* Sn$_{2}$Pd$_{7}$CaSr$_{2}$ (P-1): ML-r²SCAN unscreened plasma energy of free electrons 3.61 eV
* Pt$_{3}$RhSi$_{2}$ (P-4m2): ML-r²SCAN unscreened plasma energy of free electrons 5.47 eV
* TaSc$_{3}$S$_{8}$ (R-3m): ML-r²SCAN+rVV10 unscreened plasma energy of free electrons 2.16 eV
* NiTa$_{4}$B (P4/mcc): ML-r²SCAN unscreened plasma energy of free electrons 2.87 eV
* ScCu$_{2}$Ag$_{2}$O$_{4}$Se$_{2}$ (I4/mmm): ML-r²SCAN+rVV10 unscreened plasma energy of free electrons 2.69 eV
* YMg6Al (Amm2): ML-r²SCAN unscreened plasma energy of free electrons 4.39 eV
* MnNCuGa (F-43m): ML-r²SCAN unscreened plasma energy of free electrons 3.89 eV
* VAlTa$_{8}$B$_{6}$ (P-4): ML-r²SCAN unscreened plasma energy of free electrons 2.73 eV
* Y2Rh3PtSi4 (P-4m2): ML-r²SCAN unscreened plasma energy of free electrons 4.11 eV
* AgCu$_{2}$Pt$_{3}$ (P4/mmm): ML-r²SCAN unscreened plasma energy of free electrons 6.81 eV
* Ru$_{2}$NiFe$_{2}$ZnBa$_{2}$Cl$_{2}$ (R32): ML-r²SCAN unscreened plasma energy of free electrons 1.58 eV
* SnCu$_{2}$SiAs$_{4}$ (I-4): ML-r²SCAN unscreened plasma energy of free electrons 3.82 eV
* Sc$_{4}$GaSn$_{6}$GeRh$_{4}$ (P2$_{1}$/m): ML-r²SCAN unscreened plasma energy of free electrons 3.27 eV
* Zn$_{2}$CaBa (Pmc2$_{1}$): ML-r²SCAN unscreened plasma energy of free electrons 2.77 eV
* Sc4AgSe2S (P2/m): ML-r²SCAN unscreened plasma energy of free electrons 3.09 eV
* Ti5TaSb2 (Cc): ML-r²SCAN unscreened plasma energy of free electrons 1.98 eV
* CuMg$_{3}$Si$_{3}$ (C2/m): ML-r²SCAN unscreened plasma energy of free electrons 4.20 eV
* Ag$_{2}$Cu$_{4}$Sr$_{3}$ (C2/m): ML-r²SCAN unscreened plasma energy of free electrons 4.80 eV
* Mg9Zn3Ni2Pd6Rh8 (C2/m): ML-r²SCAN unscreened plasma energy of free electrons 4.15 eV
* Au$_{2}$NiPt (Cmcm): ML-r²SCAN unscreened plasma energy of free electrons 4.79 eV
* SnRuBa$_{2}$O$_{6}$ (Immm): ML-r²SCAN unscreened plasma energy of free electrons 1.16 eV
* Pt$_{3}$AgGaZr (P-1): ML-r²SCAN unscreened plasma energy of free electrons 4.22 eV
* SnNiCaN$_{2}$ (P2$_{1}$/m): ML-r²SCAN unscreened plasma energy of free electrons 2.14 eV
* Y6Sn2CN (P4/mmm): ML-r²SCAN unscreened plasma energy of free electrons 3.39 eV
* Ti5Fe4In2 (Cmmm): ML-r²SCAN unscreened plasma energy of free electrons 3.00 eV
* CaSr2MgNi (P4/mmm): ML-r²SCAN unscreened plasma energy of free electrons 3.33 eV
* Fe3Al15Se4 (Im-3m): ML-r²SCAN unscreened plasma energy of free electrons 1.96 eV
* Pt$_{7}$BiNi$_{2}$ZnSc$_{4}$ (R3m): ML-r²SCAN unscreened plasma energy of free electrons 3.18 eV
* Bi$_{5}$CdCr$_{5}$O$_{3}$ (Pm): ML-r²SCAN unscreened plasma energy of free electrons 2.99 eV
* As$_{21}$Se$_{23}$S$_{6}$ (R3): ML-r²SCAN+rVV10 unscreened plasma energy of free electrons 1.21 eV
* Sn$_{4}$Ag$_{4}$Sr$_{3}$ (I-43m): ML-r²SCAN unscreened plasma energy of free electrons 2.93 eV
* Cr$_{3}$Y$_{2}$Pd$_{4}$ (P-3m1): ML-r²SCAN unscreened plasma energy of free electrons 2.64 eV